These calculated values have been blurred a little, so none is exact

When interstitial Ar (Arᵢ) diffusion in θ-Al₂O₃ [C2/m, #12] (charge state 0) is calculated with approximate r2SCAN meta-GGA, the migration barrier (along [0 1 0]) is 0.09 eV.
When interstitial Cr (Crᵢ) diffusion in zinc-blende ZnTe [F4̄3m, #216] (charge state 0, unpaired electrons: 4) is calculated with approximate r2SCAN meta-GGA (remark: The search reached its limit of time before it had tried every likely hop, so a lower path is likelier than usual; In r2SCAN, at the highest saddle, a mostly filled level lies 0.15 eV above the host's conduction edge, so with that method's gap the defect may not hold this charge there; The lowest form's or the saddle's largest moves, in the smaller cell and then in HSE06, add up to over 0.8 Å, so HSE06's value is less sure), the migration barrier (in all three dimensions) is 0.92 eV.
We ran approximate HSE06 hybrid DFT on Ge-vacancy-assisted migration of Ge-site Ta in rutile GeO₂ [P4₂/mnm, #136] (charge state -3) and found that its migration barrier (along [0 0 1]) is 3.69 eV.
When interstitial In (Inᵢ) diffusion in zinc-blende ZnS [F4̄3m, #216] (charge state +3) is calculated with approximate r2SCAN meta-GGA (remark: In r2SCAN a form with the displaced host atom further from the guest, or the host further rearranged, lies up to 0.3 eV below the lowest compact form), the migration barrier (in all three dimensions) is 1.99 eV.
When interstitial In (Inᵢ) diffusion in zircon-type ZrSiO₄ [I4₁/amd, #141] (charge state +1) is calculated with approximate r2SCAN meta-GGA, the migration barrier (along [0 0 1]) is 0.14 eV.
We ran approximate r2SCAN meta-GGA on Mg migration by the vacancy mechanism in Y2O3 [Ia-3] (bixbyite, on Y's site, paired with a vacancy of Y, charge -4) (remark: The guest and the vacancy have formal charges of one sign, so they may repel, and be kept together only by the definition) and found that its migration barrier (in all three dimensions) is 2.54 eV.
When Cl migration by the interstitial mechanism in BN [F-43m] (zinc-blende, charge +1) is calculated with approximate r2SCAN meta-GGA, the migration barrier (in all three dimensions) is 2.94 eV.
When Cr migration by the interstitial mechanism in Ga2O3 [C2/m] (β-phase, charge +3, unpaired electrons: 3) is calculated with approximate HSE06 hybrid DFT (remark: In r2SCAN a form with the displaced host atom further from the guest, or the host further rearranged, lies up to 0.3 eV below the lowest compact form; By the program's test, r2SCAN's top is a crossing of two electronic states, and not a smooth saddle), the migration barrier (along [0 0 1]) is 0.94 eV.
When interstitial B (Bᵢ) diffusion in 3C-SiC [F4̄3m, #216] (charge state +1) is calculated with approximate r2SCAN meta-GGA (remark: The lowest form's or the saddle's largest moves, in the smaller cell and then in HSE06, add up to over 0.8 Å, so HSE06's value is less sure), the migration barrier (in all three dimensions) is 1.34 eV.
When Ni migration by the interstitial mechanism in YOF [R-3m] (rhombohedral, charge +2, unpaired electrons: 2) is calculated with approximate r2SCAN meta-GGA (remark: In r2SCAN the search met a form with two or more host atoms on other elements' sites, 2.5 eV under the path's top), the migration barrier (within the (0 0 1) plane) is 3.4 eV.
We ran approximate r2SCAN meta-GGA on Fe migration by the interstitial mechanism in WS2 [P63/mmc] (bulk 2H, charge +1, unpaired electrons: 3) and found that its migration barrier (within the (0 0 1) plane) is 0.46 eV.